ML estimates for known or invented materials (not calculations).

Task: estimate the ML-r²SCAN result for Sc2HfLaP4 (space group P21/m).
Answer: transverse contraction ratio 0.231

Q: What does ML-r²SCAN give for YZr7Ti4N8 (space group Cmmm)?
A: The atomic volume is 13.5 Å3/atom.

Q: What does ML-r²SCAN give for Zr2TiC3 (space group Immm)?
A: The mass per unit volume is 6.08 g/cm³.

Task: estimate the ML-r²SCAN result for Sb13Ga3 (space group Amm2).
Answer: magnetization M 0.000 Bohr magnetons per atom

Q: What does ML-r²SCAN give for BaP2Se4 (space group Cc)?
A: The elastic constant C13 is 15 GPa.

Task: estimate the ML-r²SCAN+rVV10 result for Fr2ZrS3 (space group Cmcm) (at 300 K).
Answer: median lifetime of heat-carrying phonons 1.93 ps

Q: What does ML-r²SCAN+rVV10 and r²SCAN give for AgHgInS3 (space group Cm)?
A: The maximum d33 over all directions is 14.8 pC/N.

Task: estimate the ML-r²SCAN result for Hf3Ta2Fe3Ru2Pt4 (space group P2/m).
Answer: imaginary part of the interband dielectric function at 1 eV 33.0

Q: What does ML-r²SCAN+rVV10 shifted to the HSE06 gap give for NaAlP2S6 (space group C2/m)?
A: The estimated blueshift of the absorption onset from the bandgap is 0.336 eV.

Task: estimate the ML-r²SCAN+rVV10 result for Bi2SeS2 (space group R-3m) (at 300 K).
Answer: isochoric heat capacity per unit volume 1.44 MJ/(m³ K)

Q: What does ML-r²SCAN+rVV10 give for RbErSiS4 (space group P212121)?
A: The phonon contribution to the Helmholtz free energy (T = 50 K) is 40.8 meV per atom.

Q: What does ML-r²SCAN give for Ti4Al2Ir (space group R-3m)?
A: The CIELAB lightness is 77.6.